Values estimated by a neural network for real and hypothetical materials (not simulated directly)

## orthorhombic MgZn2Rb3F9 [Cmcm]
ML-r2SCAN results
formation enthalpy: -3.1 eV/atom